Machine-learning estimates, not calculations

When P63/mmc Mg(10-10) on Pm-3m HoTl(111) is calculated with ML-estimated r2SCAN+rVV10, the work of separation per unit area is 1.6 J/m².
We ran ML-estimated r2SCAN+rVV10 on I4/mcm Hf2Ge (211) on a Pm-3m BaNbO3 (100) substrate and found that its work of separation per unit area is 2.1 J/m².
We ran ML-estimated r2SCAN+rVV10 on I-4 ZnGa2Te4 (100) on an I-42d ZnSnAs2 (100) substrate and found that its work of separation per unit area is 0.8 J/m².
When R-3m Ti8C5 (01-12) on a Fm-3m DyH2 (111) substrate is calculated with ML-estimated r2SCAN+rVV10, the work of separation per unit area is 2.1 J/m².
When Pm-3m SrTiO3 (100) on a Fm-3m SrF2 (110) substrate is calculated with ML-estimated r2SCAN+rVV10, the work of separation per unit area is 1.3 J/m².
We ran ML-estimated r2SCAN+rVV10 on Cmcm HfGe2 (001) on an Im-3m Li (100) substrate and found that its work of separation per unit area is 1.9 J/m².
We ran ML-estimated r2SCAN+rVV10 on P6_3/mmc Re (0001) on a C2/m CuNbO3 (021) substrate (remark: this method failed a lab check: work of separation) and found that its work of separation per unit area is 1.5 J/m².
When R-3m PtCoO2 (0001) on an Im-3m Ir3Ge7 (110) substrate is calculated with ML-estimated r2SCAN+rVV10, the work of separation per unit area is 4.7 J/m².
When Fd-3m LuRh2 (100) on a Pmmn Cu3Ge (001) substrate is calculated with ML-estimated r2SCAN+rVV10, the work of separation per unit area is 3.1 J/m².
When Cmcm NiB(010) on Pm-3m YbPd(110) is calculated with ML-estimated r2SCAN+rVV10, the work of separation per unit area is 2.7 J/m².
We ran ML-estimated r2SCAN+rVV10 on P-3m1 TiSe2(0001) on I4/mmm Mn2Au(001) and found that its work of separation per unit area is 1.5 J/m².
We ran ML-estimated r2SCAN+rVV10 on Fd-3m HfW2 (111) on a P6_3/mmc V2AlC (0001) substrate and found that its work of separation per unit area is 5.7 J/m².